hexagonal TaSi<sub>2</sub>(10-10)/cubic PbSe(100) | ML-r2SCAN+rVV10 with HSE06 band edges (remark: this method failed a lab check) | electron barrier: -0.27 eV
trigonal ZrTe<sub>2</sub>(0001)/6H SiC(10-10) | ML-r2SCAN+rVV10 with HSE06 band edges (remark: this method failed a lab check) | electron barrier: 1.45 eV
monoclinic CuAl(11-2)/tetragonal BaZrN<sub>2</sub>(001) | ML-r2SCAN+rVV10 with HSE06 band edges (remark: this method failed a lab check) | electron barrier: 0.32 eV
cubic PrMg(100)/tetragonal BaCu<sub>2</sub>O<sub>2</sub>(001), fit 2 | ML-r2SCAN+rVV10 with HSE06 band edges (remark: this method failed a lab check; 4f levels left out) | electron barrier: 0.13 eV
hexagonal WC(10-10)/orthorhombic InS(100) | ML-r2SCAN+rVV10 with HSE06 band edges (remark: this method failed a lab check) | electron barrier: 0.27 eV
cubic Ti<sub>3</sub>AlN(100)/rhombohedral Ga<sub>7</sub>Te<sub>10</sub>(01-12) | ML-r2SCAN+rVV10 with HSE06 band edges (remark: this method failed a lab check) | electron barrier: 0.79 eV
Fm-3m HoTe(100) on R-3c LaAlO3(01-12) | ML-r2SCAN+rVV10 with HSE06 band edges (remark: this method failed a lab check; 4f levels left out) | electron barrier: 1.52 eV
cubic Pd<sub>3</sub>Sn(110)/rhombohedral NaHoS<sub>2</sub>(10-14), fit 3 | ML-r2SCAN+rVV10 with HSE06 band edges (remark: this method failed a lab check; 4f levels left out) | electron barrier: 1.14 eV